ScOCl (No. 59), Mg on the Sc site (Mg_{Sc}) / ML-HSE (remark: further charges may be stable) / (-1/0) acceptor level above the valence band 0.66 eV
CdInGaS4 (No. 82), at T = 300 K / ML-r²SCAN / phonon thermal conductivity of the isotopically pure crystal 6.4 W m⁻¹ K⁻¹
Ti8PtO4 (No. 115) / ML-r²SCAN / estimated VBM–CBM gap 0.00 eV
Fe(110)/TaSi2(10−11) (C40 type) stack / ML-r2SCAN+rVV10 (remark: this method failed a lab check) / work of separation 4.01 J/m2
BiV5O14 (No. 62) / ML-r²SCAN / effective mass of electrons 3.5 m₀
In6Se7 (No. 11), Br on the Se site (Br_{Se}) / ML-r2SCAN+rVV10 with HSE06 band edges (remark: further charges may be stable) / (0/+1) donor level above the valence band 0.29 eV
K3TaO4 (No. 31) / ML-r²SCAN (remark: without LO-TO splitting) / highest phonon wavenumber at q = 0 (without LO–TO splitting) 817 cm-1
tetragonal TlInSe2(100) on top of olivine-type Ca2GeO4(101), coincidence cell 2 / ML-r2SCAN+rVV10 with HSE06 band edges / valence-band offset (TlInSe2 minus Ca2GeO4) 1.82 eV
Co with Sr in solid solution (650 K) / ML-r²SCAN / grain-boundary segregation free energy ΔG_seg -1.99 eV
Sn4TeS3 (No. 2), As on the Te site (As_{Te}) / an ML model of the study of a defect (r2SCAN+rVV10, against HSE06's band edges) (remark: further charges may be stable) / energy of formation of the defect with the Fermi energy at the gap centre, in the growth limit that favours it 0.23 eV
AsGaBi (No. 216) / ML-r²SCAN / E_f 0.01 eV per atom
hexagonal Ru2B3(10-12) deposited on tetragonal AgInS2(101) / ML-r2SCAN+rVV10 (remark: this method failed a lab check) / work of separation 1.88 J/m2
(100)-oriented RaRhPdInPb surface (No. 129) / ML-r²SCAN / electron work function 3.37 eV
Cd0.6875Zn0.3125Se/Ga0.5625In0.4375As heterojunction, (001) orientation, at the in-plane lattice constant of InP / ML-HSE06 with spin–orbit coupling (remark: this method failed a lab check) / conduction-band offset (In0.4375Ga0.5625As minus Zn0.3125Cd0.6875Se) -0.12 eV
HfScN (Pmn21), (010) surface / ML-r²SCAN / surface energy per unit area 1.99 J/m2
rhombohedral Ga2O3(01-12) on top of tetragonal BaO2(001) / ML-r2SCAN+rVV10 with HSE06 band edges / valence-band offset (Ga2O3 minus BaO2) -1.19 eV